At the ML-r2SCAN+rVV10 level, a Rh (001)/N-terminated δ-MoN-structured MoN (11−20) stack (remark: this method failed a lab check) shows a contact angle of 92 degrees.